These calculated values have been blurred a little, so none is exact.

If approximate r²SCAN+rVV10 is used for a film of hexagonal NiSb(0001) on rhombohedral Al₆Ge₅(112̄0) (remark: this method failed a lab check: work of separation), the resulting ideal work of separation is 3.11 J/m².
Modelling a film of triclinic Bi₄O₇(010) on trigonal CaMg₂Sb₂(0001) with approximate r²SCAN+rVV10, one finds that the ideal work of separation is 1.46 J/m².
As for a film of rhombohedral NaInS₂(101̄4) on rhombohedral Bi₂GeTe₄(0001), the ideal work of separation with approximate r²SCAN+rVV10 comes out at 0.7 J/m².
Approximate r²SCAN+rVV10 puts the ideal work of separation for R-3m Ti5Al2C3(0001) on Pnma TcP3(100) (remark: this method failed a lab check: work of separation) at about 5.20 J/m².
